These calculated values have been blurred a little, so none is exact.

Approximate r2SCAN segregation energy (from the interior of Si0.5Ge0.5) for Tl replacing Ge or Si at the interface between Si0.5Ge0.5 and the Si(001) substrate (1.69×10¹⁴ atoms/cm²) (remark: the alloy is an ordered stand-in): about 0.06 eV.
The segregation energy (from the interior of Si0.5Ge0.5) that approximate HSE06 assigns to Li as an interstitial at the interface of Si0.5Ge0.5 on Si(111) (1.95×10¹⁴ per cm²) (remark: the alloy is an ordered stand-in) is about 0.0 eV.
The approximate r2SCAN data give the segregation energy (from the interior of Si) for Cl_i at the Ge/Si(110) heterointerface (0.8×10¹⁴ atoms/cm²) (remark: another sort of site lies lower) as -0.31 eV.
We consider tellurium sitting on arsenic or phosphorus sites where the In0.5Ga0.5P layer meets the underlying GaAs(001) (0.78×10¹⁴ atoms/cm²), for which the approximate r2SCAN segregation energy (from the interior of In0.5Ga0.5P) is about -0.04 eV.
Turning to beryllium occupying the silicon site at the interface of GaP grown on (001)-oriented silicon (1.69×10¹⁴ atoms/cm²), the approximate r2SCAN segregation energy (from the interior of Si) amounts to about -1.08 eV.
If you need the segregation energy (from the interior of In0.5Al0.5P) for substitutional Mg on the Al, Ga or In site at the In0.5Al0.5P/In0.5Ga0.5P(001) heterointerface (1.55×10¹⁴ atoms/cm²), approximate HSE06 gives about -0.1 eV.
Property: segregation energy (from the interior of GaAs); system: substitutional S on the As site at the In0.25Ga0.75As/GaAs(001) interface (0.78×10¹⁴ atoms/cm²); approximate r2SCAN value: -0.2 eV.
Approximate r2SCAN predicts the segregation energy (from the interior of Si0.5Ge0.5) for Br as an interstitial at the interface of Si0.5Ge0.5 on Ge(001) (1.55×10¹⁴ per cm²) (remark: the alloy is an ordered stand-in) to be about -0.1 eV.
